The following values are all machine-learning estimates of the named functional's results, rather than calculations or measurements. Some random noise has been added.

The value we adopt for the surrogate HSE06 binding energy (cost of moving the two defects far apart, all species neutral) of an interstitial C atom with the Na interstitial as its nearest neighbour in zinc-blende ZnSe is 1.9 eV.
In surrogate HSE06, the pair binding energy associated with a single Nb interstitial with Re at a site normally held by Al as its nearest neighbour in Al2O3 (C2/m) (remark: all defects neutral) is 3.63 eV.
Q: What is the surrogate HSE06 defect-pair binding energy (all species neutral, positive for attraction) for one Cu atom in place of a host Hf atom adjacent to Ni at an interstitial site in HfO2 (P21/c)? A: 5.08 eV.
Based on surrogate HSE06, the complex binding energy (sum of the two neutral formation energies minus that of the neutral pair) for a pair of adjacent defects in Y2O3 (Ia-3) comprising the Pd interstitial and a single W atom replacing Y is estimated at about 1.9 eV.
